Machine-learning estimates, not calculations

Formula	Space group	System	Method	Migration barrier [eV]
tungsten(IV) selenide (WSe2)	P63/mmc	interstitial Ru diffusion, bulk 2H, charge state +2	ML-HSE	1.44